Estimated by a model fitted to DFT

formula & symmetry & system & theory & result \\
\hline
ZnS & F-43m & Sn hopping via vacancies, zinc-blende, on Zn's site, paired with a vacancy of Zn, charge 0 & surrogate r2SCAN & long-range migration barrier 1.68 eV \\
GaP & F-43m & Te on interstitial sites carrying total charge +1, zinc-blende & ML-predicted r2SCAN & migration barrier 1.23 eV \\
LiTaO3 & - & Ru_int(+3), rhombohedral & ML-estimated HSE06 & migration enthalpy 2.6 eV \\
Y3Al5O12 & Ia-3d & mobile interstitial Ga [+3], garnet & ML-predicted r2SCAN & hopping barrier for long-range diffusion 0.84 eV \\